Source of all values: a machine-learned model estimating the named method's output, not calculations or measurements. Some random noise has been added.

With the ML-estimated r2SCAN functional, the segregation energy (best interface site versus semiconductor bulk, negative values favour pile-up) for a single Se atom replacing Si at the plane of contact between Ga and Si(001) (remark: an idealized interface) works out to about -2.57 eV.
The ML-estimated r2SCAN prediction for the best-site segregation energy of one Ni atom in an interstitial position at the interface of Si(001) with an overlayer of Ca (remark: an idealized interface) is -1.0 eV.
Estimated segregation energy (energy change on moving the dopant from inside the semiconductor to its most stable interface site) for a single W interstitial at the interface of Si(111) with an overlayer of YPb2 (remark: an idealized interface) (ML-estimated r2SCAN): -1.2 eV.
With ML-estimated r2SCAN, the best-site segregation energy for one S atom in an interstitial position at the boundary between SiGe(001) and a film of Ti (hcp) (remark: an idealized interface) is -3.0 eV.
The short answer is that the ML-estimated r2SCAN bulk-to-interface segregation energy for an interstitial B atom at the interface between Sc5Si3 and Si(111) (remark: an idealized interface) is -3.1 eV.
The ML-estimated r2SCAN functional places the segregation energy (dopant energy at the best interface site minus that inside the semiconductor) for the Ta interstitial at the interface of Ge(001) with an overlayer of Yb3Ge5 (remark: an idealized interface) at -1.9 eV.
